Learned estimates of DFT results for real and hypothetical materials (not first-principles results):

compound & theory & remark & density [g/cm³] \\
\hline
a-SiAlMgO$_x$ (Si:Al:Mg = 55:32:13) & ML-r2SCAN+rVV10 & a learned potential made the glass & 2.57 \\
Co–Ti–Ta–Fe metallic glass (59 at.% Co, 16 at.% Ti, 14 at.% Ta and 11 at.% Fe) & ML-r2SCAN & a learned potential made the glass & 9.67 \\
Ir–W–Pt metallic glass (55 at.% Ir, 35 at.% W and 10 at.% Pt) & ML-r2SCAN & a learned potential made the glass & 16.03 \\
Fe–Nb–B metallic glass (86 at.% Fe, 6 at.% Nb and 8 at.% B) & ML-r2SCAN & a learned potential made the glass & 7.64 \\
amorphous Si76Mg21Ti3 oxide & ML-r2SCAN+rVV10 & a learned potential made the glass & 2.45 \\
a-Sc–Si (53 at.% Sc and 47 at.% Si) & ML-r2SCAN & a learned potential made the glass & 3.32 \\
amorphous Sb9S91 & ML-r2SCAN+rVV10 & a learned potential made the glass & 2.41 \\
a-Zn-In-Ga-O (cation ratio Zn:In:Ga = 50:27:23) & ML-r2SCAN+rVV10 & a learned potential made the glass & 5.89 \\
a-B-Al-O-N (cation ratio B:Al = 56:44, N/(N+O) = 0.64) & ML-r2SCAN+rVV10 & a learned potential made the glass & 2.63 \\
amorphous Hf42Al25Ta18Y15 oxide & ML-r2SCAN+rVV10 & a learned potential made the glass & 7.38 \\
amorphous Si77Ni23 oxide & ML-r2SCAN+rVV10 & a learned potential made the glass & 2.57 \\
a-Ti-Zr-O-N (cation ratio Ti:Zr = 73:27, N/(N+O) = 0.27) & ML-r2SCAN+rVV10 & a learned potential made the glass & 4.57 \\
amorphous Mo47Hf34La15Si4 oxide & ML-r2SCAN+rVV10 & a learned potential made the glass & 6.27 \\
amorphous silicon aluminum phosphorus oxide (Al/(Si+Al+P) = 0.11, P/(Si+Al+P) = 0.07) & ML-r2SCAN+rVV10 & a learned potential made the glass & 2.26 \\
amorphous Fe65B21Ni14 & ML-r2SCAN & a learned potential made the glass & 7.50 \\
amorphous Ta66Al31W3 oxide & ML-r2SCAN+rVV10 & a learned potential made the glass & 6.49 \\
Co–Al–Sc–B metallic glass (58 at.% Co, 12 at.% Al, 6 at.% Sc and 24 at.% B) & ML-r2SCAN & a learned potential made the glass & 6.82 \\
a-SiTaCaBaO$_x$ (Si:Ta:Ca:Ba = 59:23:13:5) & ML-r2SCAN+rVV10 & a learned potential made the glass & 3.94 \\
amorphous Sn59Ge9S14Se18 & ML-r2SCAN+rVV10 & a learned potential made the glass & 5.44 \\
amorphous Hf85Al10Ta5 oxide & ML-r2SCAN+rVV10 & a learned potential made the glass & 9.00 \\
amorphous Ga/In-doped ZnO (13 cation % Ga and 11 cation % In) & ML-r2SCAN+rVV10 & a learned potential made the glass & 5.67 \\
W–Zr–B metallic glass (40 at.% W, 26 at.% Zr and 34 at.% B) & ML-r2SCAN & a learned potential made the glass & 11.59 \\
a-Ge–Sb–Se–S (24 at.% Ge, 4 at.% Sb, 4 at.% Se and 68 at.% S) & ML-r2SCAN+rVV10 & a learned potential made the glass & 2.76 \\
a-Ta–Te (29 at.% Ta and 71 at.% Te) & ML-r2SCAN+rVV10 & a learned potential made the glass & 7.25 \\